| crystal | symmetry | case | functional | result |
|---|---|---|---|---|
| Co2Ni5Rh | Pbam | (010) surface | ML-r2SCAN | OH adsorption energy (r2SCAN) -0.6 eV |
| CoNi2Pd4 | I4/mmm | (001)-oriented surface | ML-RPBE | ΔE_H (RPBE) -0.2 eV |
| Y7As2Se2 | Imm2 | (010)-oriented surface | an ML model of the study of adsorption in HSE06+D4 (starting from r²SCAN's structures) | ΔE_ads(CO) at the HSE06-D4 level -3.4 eV |
| SrMg2Co6Ge6 | I4/mmm | (112)-oriented surface | ML-BEEF-vdW, on RPBE's structures | E_ads of CO (BEEF-vdW) -2.1 eV |
| Rh8Ge2P | C2/m | (201)-oriented surface | ML-RPBE | DFT-RPBE CH3 adsorption energy 0.7 eV |
| Ba6IrP | P-31m | (10-11) surface | an ML model of the study of adsorption in HSE06 (starting from r²SCAN's structures) | ΔE_ads(OH) at the HSE06 level -1.9 eV |
| YPdIn | P-62m | (11-21)-oriented surface | ML-RPBE | DFT-RPBE CH3 adsorption energy 0.7 eV |
| VRh3 | Pm-3m | (111) surface | ML-RPBE | ΔE_N (RPBE) -0.5 eV |
| CuCr2Se4 | Fd-3m | (110)-oriented surface | ML-RPBE | ΔE_O (RPBE) 0.8 eV |
| AgCd2AlTe4 | I-4 | (100)-oriented surface | an ML model of the study of adsorption in HSE06+D4 (starting from r²SCAN's structures) | ΔE_ads(CO) at the HSE06-D4 level -0.4 eV |
| Ca3Co2 | R-3 | (10-11)-oriented surface | ML-r2SCAN | meta-GGA (r2SCAN) adsorption energy for *O -2.6 eV |
| Na2Nb5N8 | P2/m | (001) surface | ML-r2SCAN | meta-GGA (r2SCAN) adsorption energy for *S -1.3 eV |